Estimates, from a fitted model

# ML-estimated volume per atom [Å^3]; ML-estimated highest zone-centre phonon frequency [cm⁻¹]; ML-estimated CTE [10⁻⁶/K]
SbAl3O7 9.79 925 5.9
ZnS$_{0.9}$O$_{0.1}$ 19.01 419 7.4
LuK$_{2}$P$_{2}$S$_{7}$ 25.4 575 23
Im-3m Sr4TlSb3O12 13.92 776 10
YCsS$_{2}$O$_{6}$ 17.22 1093 20
AlCoGe$_{4}$O$_{7}$ 13.17 795 9
orthorhombic Ir$_{5}$Eu$_{2}$Si$_{4}$ (No. 69) 16.94 432 8
ZnSr$_{2}$H$_{6}$O$_{6}$ 10.12 3776 16
SbSCl$_{7}$ 28.9 472 31
CdBaSiTe$_{4}$ 34.8 361 16
MnAg$_{2}$AsHO$_{3}$F$_{4}$ 12.87 1321 17
P-1 Ca2MoLi3 26.1 348 25
SrKP 31.8 205 22
Al$_{4}$NdNaS$_{8}$ 21.8 508 12
Ga$_{3}$Li$_{7}$O$_{8}$ 9.86 746 15
TaKS$_{2}$O$_{8}$ 14.50 1233 21